(401) P2SeS2 surface (C2/m, monoclinic) | ML-r2SCAN+rVV10 | surface energy: 0.20 J m⁻²
InMg2AgSe4 (Cm, monoclinic), N incorporated on the Se sublattice | ML-r2SCAN+rVV10 with HSE06 band edges (remark: further charges may be stable) | (0/-) charge transition level above the VBM: 0.17 eV
C10H14GeN6O4 (C2/c, monoclinic), N-on-Ge antisite, at the allowed chemical potentials that minimize its formation energy | ML-r2SCAN+rVV10 with HSE06 band edges (remark: further charges may be stable) | E_form (E_F at midgap): 4.73 eV
a-SiHfZnOx (Si:Hf:Zn = 50:26:24) | ML-r2SCAN+rVV10 (remark: a learned potential made the glass) | Young's modulus (Y): 85 GPa
Bi2TlCaLi4Te2 (R-3m, rhombohedral) | ML-PBEsol+SOC | resistivity ρ at 300 K: 43.2 uOhm cm
In0.6875Al0.3125P/In0.625Al0.375As heterostructure, strained to InAs (001) | ML-HSE06+SOC (remark: this method failed a lab check) | valence band offset (first layer relative to the second layer): -0.19 eV
La6ZnBi2 (P-62m), (20-21) surface | an ML model of the study of adsorption in HSE06+D4 (starting from r2SCAN's structures) | adsorption energy ΔE_H calculated with HSE06+D4: -1.20 eV
La2Sr3Al3 (R-3m) | ML-r2SCAN meta-GGA | plasma frequency: 2.25 eV
BeRbNaF4 (I-4, tetragonal) | ML-r2SCAN meta-GGA | modulus of rigidity (G): 13.0 GPa
a-Si0.7Al0.3O1.59N0.18 on GaN | ML-r2SCAN with hybrid band edges (remark: a learned potential made the glass; this method failed a lab check) | CBO (insulator relative to the semiconductor): 3.69 eV
InGaFe (Fdd2, orthorhombic) | ML-r2SCAN meta-GGA | modulus of rigidity (G): 40.9 GPa
TlCsSO4 (Cmcm, orthorhombic) | ML-r2SCAN meta-GGA | B_0: 27.7 GPa
TiV3Ta8 (P3m1) | ML-r2SCAN meta-GGA | plasma frequency: 2.48 eV
struvite-type RbMgPO4·6H2O | ML-HSE06 hybrid DFT | estimated energy band gap: 6.72 eV
CdTe2 (Pa-3) | ML-r2SCAN+rVV10 | estimated energy band gap: 0.52 eV
C16H26B2N2O8 (P1, triclinic) | ML-r2SCAN+rVV10 (remark: without LO-TO splitting) | highest phonon wavenumber at q = 0 (without LO–TO splitting): 3408 cm⁻¹